Surrogate-model predictions

Formula & Method & Remark & Interfacial work of separation [J/m^2] \\
\hline
Fm-3m NdSb(100) on P213 RuSi(110) & estimated r²SCAN+rVV10 & this method failed a lab check: work of separation & 2 \\
hexagonal Si$_{3}$N$_{4}$ (10$\bar{1}$0)/tetragonal CdAs$_{2}$ (110) & estimated r²SCAN+rVV10 & - & 0.82 \\
cubic CdTe (110)/antiperovskite K$_{3}$OI (110) & estimated r²SCAN+rVV10 & - & 0.24 \\
cubic FeNi$_{3}$ (100)/hexagonal Ho (10$\bar{1}$0) & estimated r²SCAN+rVV10 & - & 3.84 \\